# Machine-learning estimates for possibly hypothetical materials (not simulated directly)

hafnium trisulfide (HfS<sub>3</sub>) in Cmcm, N atom occupying a S lattice site by ML-DD-RSH-CAM (remark: further charges may be stable) => (1−/0) charge transition level above the VBM 1.26 eV